Machine-learning estimates, not calculations

4H-carborundum, complex formed by a substitutional As impurity at the C site and a substitutional F impurity at the C site by ML-estimated HSE06 -> complex binding energy for (As_C–F_C)⁰ formed from As_C⁺¹ + F_C⁻¹ (positive if bound) 1.71 eV